Estimated by a model fitted to DFT

We ran ML-estimated r²SCAN+rVV10 on C15 PrMg2 (110) on hexagonal Tm (0001) and found that its interface separation energy is 2.1 J/m². When monoclinic TaTe2 (20-1) on trigonal La2O2S (0001) is calculated with ML-estimated r²SCAN+rVV10 (remark: this method failed a lab check: work of separation), the interface separation energy is 0.4 J/m². We ran ML-estimated r²SCAN+rVV10 on the Ta-terminated Ta2N (0001)/CuPd (110) interface (remark: this method has passed no lab check, and failed one on pairs that react) and found that its work of interfacial separation per unit area is 5 J/m². When C2/c Ta6S(10-1) on F-43m GaP(110) is calculated with ML-estimated r²SCAN+rVV10 (remark: this method failed a lab check: work of separation), the interface separation energy is 2.4 J/m². We ran ML-estimated r²SCAN+rVV10 on fcc Au (100) on CsCl-type YbIn (111) and found that its interface separation energy is 2.6 J/m². We ran ML-estimated r²SCAN+rVV10 on Pm-3m ZrRu(110) on Ibam Ba2ZnAs2(010) (remark: this method failed a lab check: work of separation) and found that its interface separation energy is 1.5 J/m². We ran ML-estimated r²SCAN+rVV10 on orthorhombic YGe (010) on hexagonal MgTe (10-10) (remark: this method failed a lab check: work of separation) and found that its interface separation energy is 0.9 J/m². We ran ML-estimated r²SCAN+rVV10 on P6/mmm LaCu2(0001) on Pnnm NiSb2(010) and found that its interface separation energy is 2.1 J/m². When Fd-3m LaRh2(111) on P63mc AlN(0001)B is calculated with ML-estimated r²SCAN+rVV10 (remark: this method failed a lab check: work of separation), the interface separation energy is 2.6 J/m². We ran ML-estimated r²SCAN+rVV10 on hexagonal Tc (10-10) on tetragonal MoO2 (101) and found that its interface separation energy is 2.9 J/m². When rhombohedral Sb (01-15) on trigonal Te (10-10) is calculated with ML-estimated r²SCAN+rVV10 (remark: this method failed a lab check: work of separation), the interface separation energy is 0.3 J/m². We ran ML-estimated r²SCAN+rVV10 on Fdd2 PtF4(110) on C2/c BiO2(100) and found that its interface separation energy is 0.5 J/m². We ran ML-estimated r²SCAN+rVV10 on P4/mmm PdHg(101) on Pm-3n Mo3Ga(110) and found that its interface separation energy is 3.1 J/m². When cubic ZrRu (111) on cubic TaN (100) is calculated with ML-estimated r²SCAN+rVV10, the interface separation energy is 3.4 J/m². We ran ML-estimated r²SCAN+rVV10 on body-centered tetragonal In (110) on cubic LaRh2 (111) and found that its interface separation energy is 2.6 J/m². When cubic Ti2C (100) on cubic InAs (100) is calculated with ML-estimated r²SCAN+rVV10 (remark: this method failed a lab check: work of separation), the interface separation energy is 2.8 J/m².